Properties predicted by machine learning for real and hypothetical materials:

* RbCeGeS4 (space group C222): ML-r2SCAN+rVV10 compression modulus 26.6 GPa
* Rh6PtAgMn15Th4 (space group P6_3mc): ML-r2SCAN compression modulus 105 GPa
* Lu6RhGe2 (space group P-62m): ML-r2SCAN compression modulus 78 GPa
* CoGa2Al4ScO12 (space group P2/c): ML-r2SCAN compression modulus 228 GPa
* La3Pd2 (space group C2/m): ML-r2SCAN compression modulus 46.8 GPa
* ordered BeSnSb0.5P1.5 (space group C2): ML-r2SCAN+rVV10 compression modulus 74 GPa
* Mg6AlTlGa4As10 (space group I-4): ML-r2SCAN compression modulus 60 GPa
* Ni9Co3GaTe2S8 (space group R-3m): ML-r2SCAN compression modulus 86 GPa